Properties predicted by machine learning for known or invented materials (not calculations):

VSi2 on H-terminated diamond(001) | ML-r2SCAN meta-GGA | interface energy: 2.35 J/m²
TiN(110) contact to single-layer phosphorene | ML-r²SCAN+rVV10 | unrelaxed work of separation W_sep: 2.02 J/m²
HoW2Mo2 in I4/mmm | ML-r2SCAN meta-GGA | bulk resistivity at room temperature: 20.3 μΩ·cm
zirconium in P63/mmc, hexagonal, dilute solid solution of titanium | ML-r2SCAN meta-GGA | dissolution energy from the elemental solute: 0.26 eV
CeHSe in P4/mmm, tetragonal | ML-r2SCAN meta-GGA | electron band mass: 0.66 m₀
Fr2RbRaFe2F12 in P-421m, tetragonal | ML-r²SCAN+U | electron band mass: 22.4 m₀
LiSnF6 (lithium tin fluoride) in P-1, triclinic | ML-PBEsol+U (remark: without LO-TO splitting) | ω_max(Γ): 618 cm^-1
YAgSe2 in P212121 | ML-r2SCAN meta-GGA | effective mass of holes: 0.62 m₀